Learned estimates of DFT results for known or invented materials:

amorphous Si17As5Se78 / ML-HSE06 (remark: a learned potential made the glass) / estimated gap without tail states: 2.51 eV
amorphous Ge19Ta12Te59Se10 / ML-r²SCAN+D3 (remark: a learned potential made the glass) / estimated gap without tail states: 1.09 eV
amorphous As15Si18S54Sb13 / ML-HSE06 (remark: a learned potential made the glass) / estimated gap without tail states: 2.67 eV
amorphous As29Ge15Te56 / ML-r²SCAN+D3 (remark: a learned potential made the glass) / estimated gap without tail states: 1.02 eV
amorphous 42.7Al2O3–39.1La2O3–12.7SiO2–5.5TiO2 (mol%) / ML-r2SCAN (remark: a learned potential made the glass) / estimated bandgap with tail states: 3.93 eV
amorphous Si30S28Te37Se5 / ML-r²SCAN+D3 (remark: a learned potential made the glass) / estimated gap without tail states: 1.78 eV
amorphous 83.2SiO2–8.1Y2O3–8.6TiO2 (mol%) / ML-r2SCAN (remark: a learned potential made the glass) / estimated bandgap with tail states: 3.62 eV
amorphous 51.5Al2O3–27.3MgO–21.2SiO2 (mol%) / ML-HSE06 (remark: a learned potential made the glass) / estimated bandgap with tail states: 5.16 eV
amorphous Ge8Te85Se7 / ML-HSE06 (remark: a learned potential made the glass) / estimated gap without tail states: 1.21 eV
amorphous Si0.58Mg0.42O0.909N0.448 / ML-r2SCAN (remark: a learned potential made the glass) / estimated bandgap with tail states: 3.31 eV
amorphous Al48Si35Sr17 oxide / ML-r2SCAN (remark: a learned potential made the glass) / estimated bandgap with tail states: 4.32 eV
amorphous Sr0.54Si0.35Y0.11O1.302N0.069 / ML-HSE06 (remark: a learned potential made the glass) / estimated bandgap with tail states: 4.43 eV